Neural-network predictions for real and hypothetical materials.

bilayer SAlSe4 by ML-r2SCAN+rVV10 (remark: this method failed a lab check) => work of separation 0.261 J/m²